Machine-learning estimates, not calculations

At the ML-predicted r2SCAN+rVV10 level, R-3m Bi2Te3(0001) on R-3m KPrO2(0001) shows a work of separation of 0.35 J/m².
At the ML-predicted r2SCAN+rVV10 level, I4/mmm NbPd3(112) on Cmcm HfSi2(001) shows a work of separation of 3.65 J/m².
According to ML-predicted r2SCAN+rVV10, monoclinic CuAl (001) covered by cubic ScAl₃ (111) has a work of separation of 2.62 J/m².
According to ML-predicted r2SCAN+rVV10, P-3m1 PdTe2(0001) on P-6m2 LiPd(0001) has a work of separation of 2.03 J/m².
According to ML-predicted r2SCAN+rVV10, trigonal MgCl₂ (0001) covered by cubic NbC (100) (remark: this method failed a lab check: work of separation) has a work of separation of 0.42 J/m².
At the ML-predicted r2SCAN+rVV10 level, tetragonal LaOF (100) covered by tetragonal BaMoO₄ (001) shows a work of separation of 0.58 J/m².
According to ML-predicted r2SCAN+rVV10, Im-3m W(100) on Fm-3m ErAs(100) has a work of separation of 2.73 J/m².
At the ML-predicted r2SCAN+rVV10 level, orthorhombic BaPdS₂ (110) covered by trigonal PtSe₂ (0001) (remark: this method failed a lab check: work of separation) shows a work of separation of 0.43 J/m².
At the ML-predicted r2SCAN+rVV10 level, tetragonal NbAs (101) covered by bcc Mo (100) shows a work of separation of 4 J/m².
At the ML-predicted r2SCAN+rVV10 level, monoclinic Ta₂Se₃ (101̄) covered by tetragonal TaTe₄ (100) shows a work of separation of 0.35 J/m².
At the ML-predicted r2SCAN+rVV10 level, tetragonal Ta₅Si₃ (110) covered by tetragonal Hf₃Ge₂ (110) shows a work of separation of 4.44 J/m².
According to ML-predicted r2SCAN+rVV10, monoclinic In₂Ge₂O₇ (111) covered by rhombohedral CsICl₂ (112̄0) has a work of separation of 0.37 J/m².
According to ML-predicted r2SCAN+rVV10, C40 TaGe₂ (101̄0) covered by L21 Co₂FeAl (111) has a work of separation of 4.05 J/m².
According to ML-predicted r2SCAN+rVV10, orthorhombic TiSi (001) covered by cubic CoSi₂ (110) has a work of separation of 2.79 J/m².
According to ML-predicted r2SCAN+rVV10, R-3m NaRhO2(10-14) on P4/nmm CaHBr(001) has a work of separation of 0.35 J/m².
According to ML-predicted r2SCAN+rVV10, Pm-3m MgAu(110) on Fd-3m ZrW2(111) has a work of separation of 3.32 J/m².
At the ML-predicted r2SCAN+rVV10 level, Sb(0001) on BaSO4(100) (baryte structure) (remark: this method failed a lab check: a work of adhesion's change between two substrates) shows a work of separation of 0.28 J/m².
According to ML-predicted r2SCAN+rVV10, the interface between Pt₃Sn (111) and N-ended Ti₃AlN (001) (antiperovskite type) (remark: this method has passed no lab check, and failed one on pairs that react) has a work of separation of 3.38 J/m².
At the ML-predicted r2SCAN+rVV10 level, cubic Tl₂PtCl₆ (100) covered by monoclinic NbAs₂ (201̄) (remark: this method failed a lab check: work of separation) shows a work of separation of 0.45 J/m².
According to ML-predicted r2SCAN+rVV10, orthorhombic Zn₂SnO₄ (010) [spinel (110)] covered by antiperovskite Ti₃InN (110) (remark: this method failed a lab check: work of separation) has a work of separation of 5.23 J/m².
At the ML-predicted r2SCAN+rVV10 level, P-3m1 Mg3Sb2(10-11) on P63/mmc BN(0001) shows a work of separation of 0.29 J/m².
At the ML-predicted r2SCAN+rVV10 level, Pm-3m ScAl3(110) on Fm-3m Li2O(111) (remark: this method failed a lab check: work of separation) shows a work of separation of 0.95 J/m².
According to ML-predicted r2SCAN+rVV10, tetragonal BaSrTi₂O₆ (100) [perovskite (110)] covered by ilmenite-type CaSnO₃ (101̄4) has a work of separation of 1.6 J/m².
At the ML-predicted r2SCAN+rVV10 level, orthorhombic Pd₇Se₄ (010) covered by fcc Ag (100) shows a work of separation of 1.96 J/m².
According to ML-predicted r2SCAN+rVV10, rhombohedral Sr₃P₂O₈ (0001) covered by cubic Li₃Sb (111) has a work of separation of 0.94 J/m².
According to ML-predicted r2SCAN+rVV10, trigonal BaMg₂P₂ (0001) covered by MoSi2-type TaNi₂ (001) (remark: this method failed a lab check: work of separation) has a work of separation of 2.21 J/m².
At the ML-predicted r2SCAN+rVV10 level, oP₁₀-CrB₄ (100) covered by antifluorite Ir₂P (110) shows a work of separation of 4.31 J/m².
According to ML-predicted r2SCAN+rVV10, orthorhombic InGaN₂ (100) [wurtzite (11-20)] covered by α-Ti₃SiC₂ (0001) (remark: this method failed a lab check: work of separation) has a work of separation of 4.14 J/m².
At the ML-predicted r2SCAN+rVV10 level, Fm-3m Pd(111) on C2/c Cu6Sn5(100) shows a work of separation of 3.21 J/m².
According to ML-predicted r2SCAN+rVV10, orthorhombic perovskite NaMgF₃ (010) covered by L21 Co₂FeAl (110) (remark: this method failed a lab check: work of separation) has a work of separation of 0.57 J/m².
At the ML-predicted r2SCAN+rVV10 level, ferroelectric orthorhombic ZrO₂ (100) covered by rhombohedral Bi₂Te₂S (0001) shows a work of separation of 0.33 J/m².
According to ML-predicted r2SCAN+rVV10, Cmcm CaTi2O4(001) on Fm-3m Co(111) has a work of separation of 2.62 J/m².